Machine-learning estimates for known or invented materials.

formula; functional; remark; effective work function [eV]
BaSi on amorphous Al2O3; ML-DFT (r2SCAN); "a learned potential made the glass; this method failed a lab check"; 3.3
crystalline Cr3Hf gate electrode on a-ZrO2; ML-DFT (r2SCAN); "a learned potential made the glass; this method failed a lab check"; 3.7
Lu3Zn gate electrode on a-Al2O3; ML-DFT (r2SCAN); "a learned potential made the glass; this method failed a lab check"; 3.4
Ta3Tl gate electrode on a-ZrO2; ML-DFT (r2SCAN); "a learned potential made the glass; this method failed a lab check"; 4.0
Os3Ir gate electrode on a-Al2O3; ML-DFT (r2SCAN); "a learned potential made the glass; this method failed a lab check"; 4.7
Rh3Y gate electrode on a-ZrO2; ML-DFT (r2SCAN); "a learned potential made the glass; this method failed a lab check"; 4.1
CaCd gate electrode on a-ZrO2; ML-DFT (r2SCAN); "a learned potential made the glass; this method failed a lab check"; 3.5
OsTi gate electrode on a-Al2O3, with 4.5 interfacial O atoms per nm²; ML-DFT (r2SCAN); "a learned potential made the glass; this method failed a lab check"; 4.2
crystalline ZrTiC2 on amorphous HfO2 with 4.5 O/nm² between them; ML-DFT (r2SCAN); "a learned potential made the glass; this method failed a lab check"; 3.5
Zn3W gate electrode on a-HfSiO4; ML-DFT (r2SCAN); "a learned potential made the glass; this method failed a lab check"; 4.1
crystalline IrTa gate electrode on a-HfO2, with 7 interfacial O atoms per nm²; ML-DFT (r2SCAN); "a learned potential made the glass; this method failed a lab check"; 4.7
Cr3Co gate electrode on a-HfO2; ML-DFT (r2SCAN); "a learned potential made the glass; this method failed a lab check"; 4.0
ZrLa on amorphous Al2O3 with 7 O/nm² between them; ML-DFT (r2SCAN); "a learned potential made the glass; this method failed a lab check"; 3.2
crystalline Ta3Pb on amorphous SiO2; ML-DFT (r2SCAN); "a learned potential made the glass; this method failed a lab check"; 4.1
largely disordered PtTi on amorphous HfSiO4; ML-DFT (r2SCAN); "a learned potential made the glass; this method failed a lab check"; 4.2
Hf3Rh gate electrode on a-ZrO2; ML-DFT (r2SCAN); "a learned potential made the glass; this method failed a lab check"; 3.7